Machine-learning estimates, not calculations

crystal & method & remark & result \\
\hline
orthorhombic ZrGe2(010)/orthorhombic InSbS3(001) & ML-estimated r2SCAN+rVV10 & this method failed a lab check: work of separation & separation work 1.6 J/m^2 \\
hexagonal PtSn(10-10)/tetragonal ZrH2(101) & ML-estimated r2SCAN+rVV10 & - & separation work 1.4 J/m^2 \\
W(100) [Pm-3n]/cubic ScRh3(100) & ML-estimated r2SCAN+rVV10 & - & separation work 5.8 J/m^2 \\
Fd-3m TiW(111) [bcc (111)] on I-42d CaGeN2(001) & ML-estimated r2SCAN+rVV10 & this method failed a lab check: work of separation & separation work 4.2 J/m^2 \\
hexagonal ZrB2(10-11)/cubic Cs(111) & ML-estimated r2SCAN+rVV10 & - & separation work 0.7 J/m^2 \\
P63/mmc Ti(0001) on Fd-3m ZnCr2O4(111) & ML-estimated r2SCAN+rVV10 & this method failed a lab check: work of separation & separation work 4.1 J/m^2 \\
Fm-3m Co2FeAl(110) on Pnnm OsP2(101) & ML-estimated r2SCAN+rVV10 & this method failed a lab check: work of separation & separation work 3.3 J/m^2 \\
orthorhombic NiGe(101)/hexagonal YSF(0001) & ML-estimated r2SCAN+rVV10 & this method failed a lab check: work of separation & separation work 0.5 J/m^2 \\
monoclinic Hf2Te(001)/hexagonal LiO(11-20) & ML-estimated r2SCAN+rVV10 & this method failed a lab check: work of separation & separation work 2.1 J/m^2 \\
R-3m PdCoO2(0001) on Fm-3m AcH2(110) & ML-estimated r2SCAN+rVV10 & - & separation work 3.9 J/m^2 \\
tetragonal NbPd3(101)/hexagonal Re(10-10) & ML-estimated r2SCAN+rVV10 & - & separation work 5.5 J/m^2 \\
hexagonal LiO(10-10)/orthorhombic CaPtO3(010) & ML-estimated r2SCAN+rVV10 & - & separation work 2.2 J/m^2 \\
monoclinic La2SiO5(010)/trigonal ZrSe2(0001) & ML-estimated r2SCAN+rVV10 & - & separation work 0.4 J/m^2 \\
Ce(111)/Li2O(110) interface & ML-estimated r2SCAN+rVV10 & this method failed a lab check: a work of adhesion's change between two substrates & ideal work of separation (W_sep) 1.4 J/m^2 \\
Fm-3m Pd(100) on Fd-3m LaRh2(100) & ML-estimated r2SCAN+rVV10 & - & separation work 3.9 J/m^2 \\
cubic ScAl3(100)/cubic KCl(100) & ML-estimated r2SCAN+rVV10 & this method failed a lab check: work of separation & separation work 0.2 J/m^2 \\
cubic AlP(110)/tetragonal CuAlS2(110) & ML-estimated r2SCAN+rVV10 & - & separation work 1.9 J/m^2 \\
cubic ThN(100)/orthorhombic BaSiN2(010) & ML-estimated r2SCAN+rVV10 & this method failed a lab check: work of separation & separation work 0.6 J/m^2 \\
cubic MgPd(110)/orthorhombic Ca2Ge(100) & ML-estimated r2SCAN+rVV10 & this method failed a lab check: work of separation & separation work 1.3 J/m^2 \\
cubic Ba2MgWO6(110)/orthorhombic MgB7(010) & ML-estimated r2SCAN+rVV10 & - & separation work 2.3 J/m^2 \\
tetragonal Zr3Te(110)/cubic ZnSe(110) & ML-estimated r2SCAN+rVV10 & this method failed a lab check: work of separation & separation work 2.7 J/m^2 \\
Ga(010)/SrMoO3(110) interface & ML-estimated r2SCAN+rVV10 & this method has passed no lab check, and failed one on pairs that react & ideal work of separation (W_sep) 1.4 J/m^2 \\
trigonal Ti6O(10-10)/rhombohedral FeBO3(10-11) & ML-estimated r2SCAN+rVV10 & this method failed a lab check: work of separation & separation work 3.2 J/m^2 \\
K(110)/Ti-ended Ti5Si3(10−11) interface & ML-estimated r2SCAN+rVV10 & this method has passed no lab check, and failed one on pairs that react & ideal work of separation (W_sep) 0.9 J/m^2 \\